Surrogate-model predictions

| Formula | Theory | Remark | Ideal work of separation [J m⁻²] |
|---|---|---|---|
| Fm-3m AgCl(100) on P42/mnm SnO2(100) | ML-predicted r2SCAN+rVV10 | - | 0.58 |
| TiB(101) on a SrSn(001) substrate | ML-predicted r2SCAN+rVV10 | - | 1.84 |
| ThN(111) on an AlSb(100) substrate | ML-predicted r2SCAN+rVV10 | this method failed a lab check: work of separation | 2.2 |
| GaSb(100) on a Bi2OS2(001) substrate | ML-predicted r2SCAN+rVV10 | - | 0.34 |
| Ti3SiC2(0001) on a TiN(100) substrate | ML-predicted r2SCAN+rVV10 | - | 2.99 |
| P-3m1 MgBr2(0001) on R-3m RbTmO2(10-14) | ML-predicted r2SCAN+rVV10 | - | 0.28 |
| SrSnO3(010) on a SiS2(010) substrate | ML-predicted r2SCAN+rVV10 | - | 0.37 |
| Fd-3m C(111) on R-3m RbErO2(0001) | ML-predicted r2SCAN+rVV10 | - | 0.48 |